1. Au in Fm-3m, dilute Y solute: ML-r2SCAN ΔH<sub>sol</sub> (elemental solute reference) -2.7 eV
2. Ir(110)/1L GeSe: ML-r2SCAN+rVV10 rigid work of separation 4.3 J/m^2